# Values estimated by a neural network for materials that may not exist (not first-principles results)

a LaTiSbO6(0001) slab [#149] was studied in ML-r²SCAN, where its γ_surf equals 1.1 J/m^2.

Within ML-r²SCAN, a Cu8AlGe(100) slab [#4] is found to have a γ_surf of 1.4 J/m^2.